crystal  theory  remark  work of separation [J/m²]
TiN(001) on Ca-ended CaSnO3(010) (orthorhombic perovskite structure)  ML-r2SCAN+rVV10  this method failed a lab check  1.04
RuAl(110) deposited on Ta-terminated Ta2N(10−11)  ML-r2SCAN+rVV10  this method failed a lab check  4.69